formula; symmetry; case; theory; remark; result
GaMo3O6; C2/m; (001) surface; ML-DFT (r2SCAN); -; surface energy per unit area 0.67 J/m^2
Sr3Si2P4; C2/c; Mg on Si's site, in the growth that favours it most; ML-r²SCAN+rVV10 with HSE06 band edges; further charges may be stable; ΔHf (EF = E_VBM + Eg/2) 1.47 eV
Ga5Mg4O15Te10Tl5Zn6; P-1; temperature: 300 K; ML-DFT (r2SCAN); -; phonon thermal conductivity of the isotopically pure crystal 1.27 W/(m·K)
BiBr4Rb; P2/c; -; ML-hybrid DFT (HSE06); -; predicted band gap 3.80 eV